{"formula": "CuP4S3Br(010) surface", "sg": "P-1", "xc": "ML-r2SCAN+rVV10", "surface energy [J/m²]": 0.14}
{"formula": "SrZr0.25Sn0.75O3/potassium niobate heterojunction, pseudomorphic on KNbO3(001)", "xc": "an ML model of a dielectric-dependent hybrid + spin-orbit coupling", "remark": "this method failed a lab check", "electron barrier from the first layer into the second [eV]": -2.06}
{"formula": "a-(In2O3)0.345(ZnO)0.317(ZrO2)0.245(Ga2O3)0.094", "xc": "ML-r2SCAN+rVV10", "remark": "a learned potential made the glass", "Young's modulus [GPa]": 109}
{"formula": "CuSc17Ir6O36", "sg": "P1", "xc": "ML-r2SCAN and HSE06", "static dielectric constant": 17.5}